Surrogate-model predictions

formula  symmetry  system  method  remark  result
monoclinic hafnium(IV) oxide  -  Ca–C complex (Ca(Hf)–C(Hf))  ML-predicted HSE06  shallow levels aren't counted  transition level above valence band (-2/-4) 4.68 eV
theta-aluminum(III) oxide  -  Cu–S complex (Cu(i)–S(O))  ML-estimated HSE06  shallow levels aren't counted  transition level above valence band (+2/+1) 2.18 eV
beta-gallium sesquioxide  C2/m, #12  Li–vacancy complex (Li(i)–V(Ga))  surrogate HSE06  shallow levels aren't counted  transition level above valence band (+1/0) 1.19 eV
4H-carborundum  -  W–O complex (W(C)–O(C))  ML-estimated HSE06  shallow levels aren't counted  transition level above valence band (+1/0) 2.45 eV